Estimates from a network trained on simulations for real and hypothetical materials (not first-principles results).

At the ML-HSE06 with spin–orbit coupling level, the interface of Ge1−xSnx (x = 0.09375) with In0.4375Ga0.5625As0.6875P0.3125, pseudomorphic on GaAs(001) (remark: this method failed a lab check) shows a hole barrier from the first layer into the second of 0.75 eV.

According to ML-HSE06 with spin–orbit coupling, the interface of In0.1875Al0.1875Ga0.625As with GaAs, pseudomorphic on GaAs(001) (remark: this method failed a lab check) has a hole barrier from the first layer into the second of -0.03 eV.

At the ML-HSE06 with spin–orbit coupling level, the interface of Zn0.6875Cd0.3125S0.125Se0.875 with Al0.25Ga0.75As0.375P0.625, pseudomorphic on InP(001) (remark: this method failed a lab check) shows a hole barrier from the first layer into the second of -0.73 eV.

At the ML-HSE06 with spin–orbit coupling level, the interface of InxAl1−xSb (x = 0.625) with Al0.3125Ga0.6875As0.9375Sb0.0625, pseudomorphic on InP(001) (remark: this method failed a lab check) shows a hole barrier from the first layer into the second of 0.83 eV.

At the ML-HSE06 with spin–orbit coupling level, the interface of InxGa1−xAs (x = 0.9375) with MgS1−xSex (x = 0.6875), pseudomorphic on InP(110) (remark: this method failed a lab check) shows a hole barrier from the first layer into the second of 2.10 eV.

At the ML-HSE06 with spin–orbit coupling level, In0.375Al0.625As/In0.375Al0.625As0.5625P0.4375 on Al0.75Ga0.25As0.1875Sb0.8125(001) (remark: this method failed a lab check) shows a hole barrier from the first layer into the second of 0.08 eV.

At the ML-HSE06 with spin–orbit coupling level, the interface of Hg0.4375Zn0.5625S0.875Te0.125 with GaAs, pseudomorphic on GaAs(110) (remark: this method failed a lab check) shows a hole barrier from the first layer into the second of -0.69 eV.

According to ML-HSE06 with spin–orbit coupling, the interface of In0.75Al0.25As0.625P0.375 with InxGa1−xP (x = 0.25), pseudomorphic on InP(001) (remark: this method failed a lab check) has a hole barrier from the first layer into the second of -0.12 eV.

At the ML-HSE06 with spin–orbit coupling level, ZnTe/Zn0.1875Mg0.8125S0.4375Te0.5625 on ZnTe(001) (remark: this method failed a lab check) shows a hole barrier from the first layer into the second of 0.83 eV.

According to ML-HSE06 with spin–orbit coupling, In0.375Al0.625Sb/MgSe0.125Te0.875 on CdTe(001) (remark: this method failed a lab check) has a hole barrier from the first layer into the second of 1.34 eV.

At the ML-HSE06 with spin–orbit coupling level, the interface of Al0.4375Ga0.5625As0.75P0.25 with HgxZn1−xSe (x = 0.0625), pseudomorphic on GaAs(001) (remark: this method failed a lab check) shows a hole barrier from the first layer into the second of 0.53 eV.

At the ML-HSE06 with spin–orbit coupling level, the interface of AlSb with InxAl1−xAs (x = 0.625), pseudomorphic on In0.125Al0.875As(001) (remark: this method failed a lab check) shows a hole barrier from the first layer into the second of 0.69 eV.

At the ML-HSE06 with spin–orbit coupling level, the interface of InAs with AlxGa1−xSb (x = 0.1875), pseudomorphic on In0.25Ga0.75Sb(001) (remark: this method failed a lab check) shows a hole barrier from the first layer into the second of -0.43 eV.

According to ML-HSE06 with spin–orbit coupling, the interface of InAs with Si0.09375Ge0.78125Sn0.125, pseudomorphic on InAs0.75P0.25(001) (remark: this method failed a lab check) has a hole barrier from the first layer into the second of -0.62 eV.

At the ML-HSE06 with spin–orbit coupling level, ZnO/Al0.4375Ga0.5625N on GaN(0001) (remark: this method failed a lab check) shows a hole barrier from the first layer into the second of 0.39 eV.

According to ML-HSE06 with spin–orbit coupling, the interface of GaAs1−xSbx (x = 0.0625) with AlAs1−xPx (x = 0.4375), pseudomorphic on GaAs(110) (remark: this method failed a lab check) has a hole barrier from the first layer into the second of 0.86 eV.